Crystal & Theory & Remark & Schottky barrier height for electrons [eV] \\
\hline
hexagonal PtSn(10-10)/cubic sodium oxide (110) interface & ML-r²SCAN+rVV10 with HSE06 band edges & this method failed a lab check & 0.74 \\
cubic Nb$_3$Au(110)/monoclinic strontium dialuminate (001) interface & ML-r²SCAN+rVV10 with HSE06 band edges & this method failed a lab check & 1.45 \\
I4/mcm Mo5Si3(110) on Fm-3m MgS(100), fit 2 & ML-r²SCAN+rVV10 with HSE06 band edges & this method failed a lab check & 1.08 \\
Cmcm Hf3AlN(021) on I-42d ZnSiAs2(101) & ML-r²SCAN+rVV10 with HSE06 band edges & this method failed a lab check & 1.00 \\
orthorhombic Ag$_3$Sn(001)/cubic indium oxide (100) interface & ML-r²SCAN+rVV10 with HSE06 band edges & this method failed a lab check & -0.19 \\
Cmce CoGe2(201) on Pca21 CoAsS(010) & ML-r²SCAN+rVV10 with HSE06 band edges & this method failed a lab check & 0.77 \\
Pm-3m TmIn3(100) on P-3m1 Pr2O3(0001) & ML-r²SCAN+rVV10 with HSE06 band edges & this method failed a lab check; 4f levels left out & 1.11 \\
cubic Ti$_3$InN(100)/tetragonal silver aluminum telluride (110) interface & ML-r²SCAN+rVV10 with HSE06 band edges & this method failed a lab check & 0.91 \\
P4/mmm MnAl(201) on Fd-3m C(111) & ML-r²SCAN+rVV10 with HSE06 band edges & this method failed a lab check & 4.24 \\
Pnnm NiSb2(010) on P63mc GaN(0001)A, fit 2 & ML-r²SCAN+rVV10 with HSE06 band edges & this method failed a lab check & 0.78 \\
P63/mmc Mg(0001) on I-42m Cu2CdSiTe4(103) & ML-r²SCAN+rVV10 with HSE06 band edges & this method failed a lab check & 0.52 \\
P42/mnm RuO2(110) on I-42d AgGaS2(103) & ML-r²SCAN+rVV10 with HSE06 band edges & this method failed a lab check & 1.48 \\
cubic YRh$_2$(100)/hexagonal aluminum nitride (11-20) interface & ML-r²SCAN+rVV10 with HSE06 band edges & this method failed a lab check & 2.96 \\
cubic TiRe(111)/trigonal BaMg$_2$As$_2$(0001) interface & ML-r²SCAN+rVV10 with HSE06 band edges & this method failed a lab check & 0.29 \\
cubic platinum(111)/cubic indium antimonide (110) interface & ML-r²SCAN+rVV10 with HSE06 band edges & this method failed a lab check & -0.29 \\
I-4 Ni3P(110) on R3m MoS2(0001) & ML-r²SCAN+rVV10 with HSE06 band edges & this method failed a lab check & 0.55 \\
I4/mmm NbPd3(001) on Fm-3m MgO(100), fit 2 & ML-r²SCAN+rVV10 with HSE06 band edges & this method failed a lab check & 2.56 \\
tetragonal niobium phosphide (001)/tetragonal copper gallium diselenide (103) interface, coincidence cell 2 & ML-r²SCAN+rVV10 with HSE06 band edges & this method failed a lab check & 0.67 \\
orthorhombic nickel monoboride (010)/monoclinic HZO(001) [ferroelectric hafnia (100)] interface & ML-r²SCAN+rVV10 with HSE06 band edges & this method failed a lab check & 1.84 \\
cubic cobalt disilicide (110)/hexagonal scandium oxysulfide (0001) interface & ML-r²SCAN+rVV10 with HSE06 band edges & this method failed a lab check & 1.06 \\
tetragonal diiron boride (001)/cubic rubidium fluoride (100) interface & ML-r²SCAN+rVV10 with HSE06 band edges & this method failed a lab check & 2.96 \\
cubic silver(100)/orthorhombic yttrium scandate (001) interface & ML-r²SCAN+rVV10 with HSE06 band edges & this method failed a lab check & 3.49 \\
cubic aluminum(111)/monoclinic zirconia(110) interface & ML-r²SCAN+rVV10 with HSE06 band edges & this method failed a lab check & 0.97 \\
Fm-3m Cu(100) on P-3m1 Ge2As2Te5(0001) & ML-r²SCAN+rVV10 with HSE06 band edges & this method failed a lab check & 0.01 \\